| Crystal | Space group | Case | Method | Result |
|---|---|---|---|---|
| CaB₂C₆ | Fmm2 | - | ML-r2SCAN | max. energy harvesting FoM 4.92 GPa |
| rubidium copper tantalum sulfide (Rb₃Cu₃Ta₂S₈) | C2 | - | ML-r²SCAN+rVV10 shifted to the HSE06 gap | refractive index n (λ → ∞) 2.18 |
| Ca4Ni4Sn3 | Cmcm | - | ML-r2SCAN | reflectance at a wavelength of 633 nm 53.1 % |
| rhodium platinum silicide (RhPt₃Si₂) | P4̄m2 | - | ML-r2SCAN | luminous transmittance of a 10 nm thick film 24.8 % |
| rubidium lead thorium telluride (Rb₂PbTh₂Te₆) | C2/m | - | ML-HSE06 | predicted lowest direct energy gap with spin–orbit effects 2.31 eV |
| nickel tin lanthanum oxide (NiSnLa₂O₇) | C2 | - | ML-r²SCAN+U | κ_min 1.24 W m⁻¹ K⁻¹ |
| Sc₄CSe₂N | P3̄m1 | - | ML-r2SCAN | lightness (L*) 65.7 |
| Co4GeB | P21/m | - | ML-r2SCAN | volume per atom 10.3 Å^3/atom |
| HfTiSn intermetallic | P6₃/mmc | - | ML-r2SCAN | ρλ along the worst axis 75 ×10⁻¹⁶ Ω m² |
| Ba₆YIn intermetallic | I4/mmm | - | ML-r2SCAN | ε_2^inter(3 eV) 5.18 |
| potassium calcium arsenide (KCaAs) | P4/nmm | - | ML-r2SCAN | highest phonon frequency ω_max 259 cm-1 |
| cobalt aluminum sulfide (CoAl₂S₄) | I4̄2m | - | ML-r²SCAN+rVV10 | widest gap in the phonon density of states 33 cm-1 |
| Si₇Sn₁₆Ge₄Te₄Mo | P4̄ | T = 300 K | ML-r2SCAN | lattice thermal conductivity of a polycrystal with 100 nm grains 2.45 W m⁻¹ K⁻¹ |
| SbScSe₂ | R3̄m | - | ML-r2SCAN | bulk-to-shear modulus ratio 3.05 |
| Rh₃Pt₄Ag intermetallic | P4/mmm | - | ML-r2SCAN | ε_2^inter(0.5 eV) 179 |
| InYRa₂Te₂O₁₂ | P312 | - | ML-r²SCAN+U | crystallographic density D_x 6.17 g cm⁻³ |